compound & symmetry & case & functional & surface formation energy [J/m^2] \\
\hline
(010)-oriented Mg2GaAs surface & #8 & - & ML-GGA-PBEsol & 0.67 \\
(101)-oriented LuCr2Au4 surface & #139 & - & ML-r²SCAN & 1.28 \\
(105)-oriented ordered TiIn0.2Ga0.8 surface & #123 & - & ML-r²SCAN & 1.56 \\
LaYIrOs3 & R-3m & (01-15) surface & ML-GGA-PBEsol & 2.13 \\
Pt2SbP7F24 & R3m & (01-11) surface & ML-r2SCAN+rVV10 & 0.11 \\
Si6GaSe8 & R-3 & (0001) surface & ML-r2SCAN+rVV10 & 0.14 \\
(121)-oriented CsRaBiUO7 surface & #74 & - & ML-r²SCAN & 0.79 \\
(120)-oriented Nb12PdGa3 surface & #47 & - & ML-r²SCAN & 2.29 \\
(331)-oriented Li3Zn surface & #225 & - & ML-r²SCAN & 0.63 \\
Sr5Y2O2 & Ima2 & (110) surface & ML-r2SCAN+rVV10 & 0.53 \\
Fe2CoTe & Pmmm & (031) surface & ML-r²SCAN & 0.45 \\
(101)-oriented Sr2Mg3S5 surface & #58 & - & ML-r2SCAN+rVV10 & 0.76 \\
(111)-oriented TaGe15Mo16 surface & #8 & - & ML-r²SCAN & 1.64 \\
(110)-oriented ScTiTaO6 surface & #102 & - & ML-r²SCAN & 0.98 \\
(010)-oriented Sc2S3-type lutetium(III) selenide surface & - & - & ML-r²SCAN & 0.53 \\
GeO2 & Cmc21 & (010) surface & ML-r2SCAN+rVV10 & 0.81 \\